Estimated by a model fitted to DFT

According to ML-r2SCAN+rVV10, a Fm-3m Rh(111)/P4/nmm BaHI(001) junction (remark: this method failed a lab check: work of separation) has an ideal work of separation (W_sep) of 0.88 J/m2.
According to ML-r2SCAN+rVV10, a Cmcm Fe3Al2Si4(021)/Cmcm Sr2Ta2O7(010) junction (remark: this method failed a lab check: work of separation) has an ideal work of separation (W_sep) of 0.93 J/m2.
At the ML-r2SCAN+rVV10 level, a Pm-3m ScPd3(111)/P-3m1 Ba3MgNb2O9(0001) junction (remark: this method failed a lab check: work of separation) shows an ideal work of separation (W_sep) of 1.86 J/m2.
According to ML-r2SCAN+rVV10, a Fm-3m NaBr(100)/P63/mmc CaIn2P2(10-10) junction has an ideal work of separation (W_sep) of 0.33 J/m2.
At the ML-r2SCAN+rVV10 level, R-3c LaCuO3(01-12) on Pna21 CdP2(100) (remark: this method failed a lab check: work of separation) shows an ideal work of separation (W_sep) of 2.43 J/m2.
At the ML-r2SCAN+rVV10 level, a Pnma IrGe(001)/P21/c MoO2(10-1) junction shows an ideal work of separation (W_sep) of 1.07 J/m2.
According to ML-r2SCAN+rVV10, a Fm-3m PrH2(110)/Pm-3m LaSn3(110) junction has an ideal work of separation (W_sep) of 1.33 J/m2.
At the ML-r2SCAN+rVV10 level, Pnma Cr3C(010) on P-3m1 Ag2BaS2(0001) (remark: this method failed a lab check: work of separation) shows an ideal work of separation (W_sep) of 2.41 J/m2.
According to ML-r2SCAN+rVV10, an Ibam Ba2ZnSb2(010)/Aea2 Si2CN4(100) junction has an ideal work of separation (W_sep) of 0.76 J/m2.
According to ML-r2SCAN+rVV10, P63/mmc Hf3Al3C5(0001) on Im-3m W(100) has an ideal work of separation (W_sep) of 4.07 J/m2.
At the ML-r2SCAN+rVV10 level, Im-3m Nb(110) on R-3m Ba2NF(10-14) (remark: this method failed a lab check: work of separation) shows an ideal work of separation (W_sep) of 1.61 J/m2.
At the ML-r2SCAN+rVV10 level, a Pnnm PtGe2(110)/Im-3m Li(100) junction shows an ideal work of separation (W_sep) of 1.99 J/m2.